Throughout this document, values are a machine-learned model's estimates of what the named functional would produce, not calculations or measurements. Some random noise has been added.

For the Ca_Be substitutional defect immediately neighbouring Si occupying one O site in wurtzite BeO, the surrogate HSE06 defect binding energy (pair and separate parts all uncharged, positive means bound) is about 0.50 eV.
The surrogate HSE06 result for the association energy (energy released on pairing, with all species neutral) of the 1NN complex of substitutional Nb on the Be site with Cu on the Be sublattice in BeO is about 7.0 eV.
The short answer is that the surrogate HSE06 binding energy for the nearest-neighbour configuration of the C-on-N substitution and the Te_N substitutional defect in Si3N4 (P63/m) (remark: all defects neutral) is about 4.3 eV.
For reference, the surrogate HSE06 binding energy for the 1NN complex of substitutional Bi on the Al site with an interstitial Hf atom in rhombohedral LaAlO3 (remark: all defects neutral) is 1.4 eV.
